Mo3Ce8N3F2 in I-42m, #121 by ML-r²SCAN -> modulus of rigidity 46 GPa
PbGa7 intermetallic in P-43m, #215 by ML-PBEsol -> modulus of rigidity 16 GPa
CdZn7P16 in Pc by ML-r²SCAN -> modulus of rigidity 44 GPa
zirconium phosphide ZrP3 in Im-3, #204 by ML-r²SCAN -> modulus of rigidity 54 GPa